crystal  symmetry  case  functional  remark  result
Si0.8125Ge0.1875/Si0.90625Ge0.09375 on Si0.5Ge0.5(110)  -  -  ML-HSE06 + SOC  this method failed a lab check  hole barrier from the first layer into the second 0.05 eV
Rh3Zn2Se2  R-3m  -  ML-PBEsol + SOC  -  phonon-limited resistivity at 300 K 64 μΩ cm
SrLa2Re2GeO13  P21/c  -  ML-hybrid DFT (HSE06)  -  predicted band gap 4.22 eV
Ca3Ru2  R-3  neutral Ca vacancy, Ca-rich  ML-DFT (r2SCAN)  -  defect formation energy 1.61 eV